Predictions of a model fitted to DFT for real and hypothetical materials.

* Bi2RuO5 [P21/c], O migration by the vacancy mechanism, path: the easiest: ML-r2SCAN on a learned potential's paths migration barrier 0.9 eV
* fcc elemental silver, vacancy-mediated silver self-diffusion, path: the easiest: ML-r2SCAN on a learned potential's paths migration barrier 0.5 eV
* PtSr4O6 [R-3c, no. 167], vacancy-mediated strontium self-diffusion, ion charge: 2, path: the easiest: ML-r2SCAN on a learned potential's paths migration barrier 1.4 eV
* Hf4GeC3 [P63/m], Ge migration by the vacancy mechanism, path: the easiest: ML-r2SCAN on a learned potential's paths migration barrier 1.6 eV
* Ni3GdO6 [P21/c, no. 14], vacancy-mediated gadolinium self-diffusion, ion charge: 2, path: the easiest: ML-r2SCAN on a learned potential's paths migration barrier 2.7 eV
* Ag2SeS4 [P1], Se migration by the vacancy mechanism, charge: 1, path: the easiest: ML-r2SCAN on a learned potential's paths migration barrier 0.8 eV
* Sc [Im-3m], Sc migration by the interstitial mechanism, path: the easiest: ML-r2SCAN on a learned potential's paths migration barrier 0.2 eV
* CdMg2Te3 [Fdd2, no. 43], vacancy-mediated magnesium self-diffusion, ion charge: 2, path: the easiest: ML-r2SCAN on a learned potential's paths migration barrier 0.7 eV
* MnZn2O4 [I41/acd, no. 142], vacancy-mediated zinc self-diffusion, ion charge: 2, path: the easiest: ML-r2SCAN+U on a learned potential's paths migration barrier 0.5 eV
* MoY14CaO24 [P-6c2, no. 188], vacancy-mediated yttrium self-diffusion, ion charge: 3, path: the easiest: ML-HSE06 on a learned potential's paths migration barrier 2.4 eV
* TbGe3B [Cm, no. 8], interstitial terbium diffusion, path: the easiest: ML-r2SCAN on a learned potential's paths migration barrier 1.0 eV
* Lu2CuO [Cmcm], O migration by the interstitial mechanism, path: the easiest: ML-r2SCAN on a learned potential's paths migration barrier 1.1 eV
* Mg2HfO4 [Pnma], Mg migration by the vacancy mechanism, charge: 2, path: the easiest: ML-r2SCAN on a learned potential's paths migration barrier 0.9 eV
* MgAl4SiP6 [P21], Al migration by the interstitial mechanism, charge: 2, path: the easiest: ML-HSE06 on a learned potential's paths migration barrier 1.0 eV
* RbCeSe2F [P21/m], Rb migration by the vacancy mechanism, charge: 1, path: the easiest: ML-r2SCAN+rVV10 on a learned potential's paths migration barrier 0.7 eV
* Be2Zn2Se3S [Pmn21, no. 31], interstitial beryllium diffusion, ion charge: 1, path: the easiest: ML-HSE06 on a learned potential's paths migration barrier 0.7 eV
* NdTaO4 [R3c], Nd migration by the vacancy mechanism, charge: 3, path: the easiest: ML-HSE06 on a learned potential's paths migration barrier 3.1 eV
* C18H28N2O2 [P-1, no. 2], interstitial hydrogen diffusion, ion charge: 2, path: the easiest: ML-HSE06 on a learned potential's paths migration barrier 0.5 eV
* lead zirconium oxide (PbZrO3) [Pbam, no. 55], vacancy-mediated lead self-diffusion, ion charge: 2, path: the easiest: ML-HSE06 on a learned potential's paths migration barrier 2.8 eV
* Y4Si9Ge3N20 [R3, no. 146], vacancy-mediated yttrium self-diffusion, ion charge: 3, path: the easiest: ML-r2SCAN on a learned potential's paths migration barrier 2.9 eV
* strontium molybdate(VI) (SrMoO4) [I41/a, no. 88], vacancy-mediated strontium self-diffusion, ion charge: 2, path: the easiest: ML-HSE06 on a learned potential's paths migration barrier 1.8 eV
* Ca5B3O9Cl [Cm, no. 8], interstitial chlorine diffusion, ion charge: -1, path: the easiest: ML-r2SCAN on a learned potential's paths migration barrier 0.1 eV
* copper(II) tungstate (CuWO4) [P-1, no. 2], vacancy-mediated copper self-diffusion, ion charge: 2, path: the easiest: ML-HSE06 on a learned potential's paths migration barrier 1.4 eV
* In3ZnRh3 [P-1, no. 2], vacancy-mediated rhodium self-diffusion, path: the easiest: ML-r2SCAN on a learned potential's paths migration barrier 1.7 eV